Estimates, from a fitted model

For each compound: ML-estimated band gap [electronvolts]; ML-estimated volume per atom V₀ [Å³]; ML-estimated formation enthalpy [eV atom⁻¹]
Rb0.94K0.06LaSe2 = 3.18, 33.6, -2.01
CrY2(PbO2)6 = 2.04, 17.11, -1.94
MgNbNO2 = 2.71, 10.94, -2.35
Mg3Hg0.7Zn0.3Te4 (space group P-43m) = 1.90, 32.3, -0.82
CsZnInTe3 = 1.86, 37.2, -0.75
KFe2Cl3 = 2.22, 23.7, -1.28
In0.6Zn1.4GePbS6 = 2.39, 23.3, -0.66
La1.4Lu0.6SO2 = 4.41, 18.32, -3.64
Gd2GeCr2O8 = 3.28, 11.63, -2.91
Mg3As0.1P1.9 = 1.71, 21.5, -0.83
RbNdCdTe3 = 1.78, 36.5, -1.21
PH4ClO5 = 6.93, 11.13, -1.33
Li2Ga2SnS6 = 3.13, 21.8, -1.00
VAsO4 = 1.83, 12.05, -1.93
Cs2WO1.02Cl4.98 = 1.24, 29.3, -1.83
NaSeS4 = 2.29, 24.5, -0.36